The numbers that follow are not calculations or measurements: all are machine-learned estimates of what the specified method would give. Some random noise has been added.

Note on the Al interstitial and the Cd-on-Zn substitution side by side in ZnSe (F-43m): pairing energy (isolated neutral defects minus neutral pair, positive if bound) with estimated HSE06 is 0.7 eV.
For reference, the estimated r2SCAN segregation energy (negative when the best interface site is more stable than a site inside the semiconductor) for the Ni3Ge/SiGe(001) interface with an interstitial Nb atom (remark: an idealized interface) is about -2.02 eV.
Note that the estimated r2SCAN+rVV10 relaxed work of separation (impurity left on the energetically preferred surface) for an overlayer of Pt(001) on SiO2(111) (α-cristobalite structure) with C at a coverage of 3/4 ML at the buried interface (remark: this method failed a lab check: a work of adhesion's change between two substrates) is 0.4 J/m2.
Estimated HSE06 puts the binding energy (energy released when two neutral defects form a neutral pair) for Br occupying one O site adjacent to Ba substituting for Ge in GeO2 (P3121) at about 5.7 eV.
In this work, the pairing energy (isolated neutral defects minus neutral pair, positive if bound) for F at a site normally held by O as a nearest neighbour of Cr at an interstitial site in TiO2 (I41/amd) at the estimated HSE06 level is 0.3 eV.
This section concerns the defect in germanium made by adding one Fe atom in an interstitial position to a monovacancy with one S substituted in its first shell, whose trapping energy (energy released when the neutral cluster binds one more neutral interstitial) in estimated HSE06 is 3.1 eV.
We consider the K(110)/C-ended W2C(110) (ζ-Fe2N structure) boundary decorated with 3.3 atoms of Si per square nanometre (remark: not checked against measurements), for which the estimated r2SCAN film-substrate work of separation (including relaxation, with the impurity remaining on the surface where it is more stable) is 1.3 J/m².
In estimated HSE06, the defect-defect binding energy associated with a single Li atom replacing Ge directly beside a substitutional Na atom in Ge (remark: all defects neutral) is 2.25 eV.
Going by estimated HSE06, the pair binding energy for cubic BN with an extra vanadium atom between lattice sites sitting right next to a single Ta atom replacing B (remark: all defects neutral) should be 1.2 eV.
With exchange and correlation described by estimated HSE06, the complex binding energy (sum of the two neutral formation energies minus that of the neutral pair) for a complex of the B_Mo substitutional defect and O at an interstitial site at nearest-neighbour separation in bulk 2H-MoS2 is about 0.82 eV.
